According to ML-r²SCAN, Ca$_6$Mn$_2$Te$_7$S (P-43m) has an ion-clamped dielectric constant (r²SCAN) of 4.78.

At the ML-r2SCAN+rVV10 level, Si$_{0.7}$N$_{0.3}$:H glass (20 at.% H, mass density 2.402 g cm⁻³) (remark: a learned potential made the glass) shows a formation energy per atom of -0.30 eV atom⁻¹.

At the ML-r2SCAN+rVV10 with HSE06 band edges level, the carbon(111) (Fd-3m)/neodymium metaborate (10-1) (C2/c) heterojunction (remark: 4f levels left out) shows a valence band offset of the film with respect to the substrate of 1.51 eV.

At the ML-r2SCAN+rVV10 level, InZnMgO$_x$ glass (In:Zn:Mg = 49:32:19) (remark: a learned potential made the glass) shows a formation energy per atom of -1.88 eV atom⁻¹.

At the ML-r²SCAN level, a (1 1 0)-oriented cubic PdSbCl5 surface (#205) shows a surface formation energy of 0.10 J m-2.

At the ML-r2SCAN+rVV10 level, amorphous In97Te3 oxide (remark: a learned potential made the glass) shows a ρ of 6.85 g/cm3.

According to ML-r²SCAN, Ag2CdSiS4 (Pc) has a m$_h$* of 1.64 m0.

According to ML-r²SCAN, ZrSc3Co3Ge4C2 (Cm) has a G of 75 GPa.

At the ML-r²SCAN level, SiHfZnZrO$_x$ glass (Si:Hf:Zn:Zr = 54:27:14:5) (remark: a learned potential made the glass) shows an ε$_s$ of 8.4.

According to ML-DD-RSH-CAM, Ta-site Sc in trirutile MgTa$_2$O$_6$ (remark: further charges may be stable) has a transition level ε(0/+) measured from the VBM of 1.17 eV.

According to ML-r2SCAN+rVV10, P213 OsSi(110) on Pm-3m BaSnO3(100), fit 2 (remark: this method failed a lab check) has an ideal work of separation (W$_{sep}$) of 2.48 J m-2.

According to ML-r2SCAN+rVV10 with HSE06 band edges, the 1L-GaTe/tantalum nitride (100) interface (remark: this method failed a lab check) has an n-SBH of 0.47 eV.

At the ML-r2SCAN+rVV10 level, Ba6As2CaO (P21/c) shows a ΔH$_f$ of -1.22 eV atom⁻¹.

According to ML-r²SCAN, the Sr$_4$ZnBiAsO$_{12}$ (100) surface (Pca2$_1$) has an ionisation energy of 5.49 eV.

At the ML-r2SCAN with HSE06 band edges level, Al-site Mg in InAlP$_2$ (I-42d) (remark: further charges may be stable) shows a transition level ε(-/0) measured from the VBM of 0.07 eV.

According to ML-r²SCAN, Li$_4$BeO$_3$ (Cc) has an average electron effective mass of 0.66 m0.